Formula & Space group & Case & Functional & Result \\
\hline
Cs2Na2ZrSe4 & C2/m & - & ML-HSE & predicted band gap 1.98 eV \\
LiW4S2Br2 & P-1 & - & ML-r2SCAN+rVV10 & predicted band gap 0.00 eV \\
CuSe2 & Pnnm & (010) surface & ML-r²SCAN & electron work function 5.17 eV \\
In8As7P & F-43m & As and In on each other's sites, charge: 0 & ML-r²SCAN & site-exchange energy for two neighboring atoms 2.73 eV \\